At the ML-r²SCAN+rVV10 level, Mn2In2Te7PtAu2 (Amm2) shows a shear modulus of 14 GPa.
According to ML-r2SCAN, AuCo2SnC (P4/mmm) has a shear modulus of 63 GPa.
According to ML-r2SCAN, Cs2TcO3F3 (P63mc) has a shear modulus of 10 GPa.
At the ML-r2SCAN level, TiMnFeCO6 (I-4m2) shows a shear modulus of 59 GPa.
At the ML-r²SCAN+rVV10 level, Li2Mg3BeBi2Te8 (P1) shows a shear modulus of 12 GPa.
According to ML-r2SCAN, Ca3Si8Ni9Ge2Ru4 (F-43m) has a shear modulus of 79 GPa.
At the ML-r2SCAN level, Ta2Nb3Mo3 (Immm) shows a shear modulus of 69 GPa.
At the ML-r2SCAN level, YMgF5 (C2/c) shows a shear modulus of 43 GPa.
According to ML-r2SCAN, Rb6Co2Re9S20 (R3m) has a shear modulus of 18 GPa.
At the ML-r2SCAN level, CuSiSe3 (P-3c1) shows a shear modulus of 12 GPa.
According to ML-r²SCAN+rVV10, Sc4Si3 (I-43d) has a shear modulus of 61 GPa.
According to ML-r²SCAN+rVV10, ordered Ga0.875Al0.125As (P-42m) has a shear modulus of 47 GPa.
At the ML-r²SCAN+rVV10 level, Sr3SnSe4 (Pm-3m) shows a shear modulus of 29 GPa.
At the ML-r2SCAN level, NaSc3Ga4Ti2As10 (R3m) shows a shear modulus of 36 GPa.
At the ML-r2SCAN level, BaTcF6 (R-3) shows a shear modulus of 22 GPa.
At the ML-r2SCAN level, NbNi3C4 (Pm) shows a shear modulus of 118 GPa.
At the ML-r2SCAN level, Pd2Al3 (P-3m1) shows a shear modulus of 73 GPa.
According to ML-r²SCAN+rVV10, ZnFe2HfC2O4F12 (C2/c) has a shear modulus of 26 GPa.
According to ML-r²SCAN+rVV10, CaSrSb (P4/nmm) has a shear modulus of 26 GPa.
According to ML-r²SCAN+rVV10, K2H4TeO6 (C2/c) has a shear modulus of 18 GPa.
According to ML-r2SCAN, Sr2Au3As (P63/mcm) has a shear modulus of 25 GPa.
At the ML-r2SCAN level, Ca4SeS3 (Pm-3m) shows a shear modulus of 42 GPa.
According to ML-r2SCAN, BaNi2SbAs (I4mm) has a shear modulus of 29 GPa.
At the ML-r2SCAN level, LuGe (Cmcm) shows a shear modulus of 62 GPa.
At the ML-r2SCAN level, SnAsF5 (Pmm2) shows a shear modulus of 8 GPa.
At the ML-r²SCAN+rVV10 level, Zr3O (P-31c) shows a shear modulus of 68 GPa.
At the ML-r2SCAN level, Ta4NiH5 (Pbcm) shows a shear modulus of 71 GPa.
At the ML-r²SCAN+rVV10 level, AgBS2 (I-42d) shows a shear modulus of 32 GPa.
According to ML-r²SCAN+rVV10, Zn2GeSiP4 (I-4) has a shear modulus of 58 GPa.
At the ML-r2SCAN level, Y2Au4GaAl (Pmma) shows a shear modulus of 34 GPa.
At the ML-r²SCAN+rVV10 level, InGaAl2N4 (Pmn21) shows a shear modulus of 104 GPa.
At the ML-r2SCAN level, BaTi7Al11Tl7Rh15 (P4/mmm) shows a shear modulus of 36 GPa.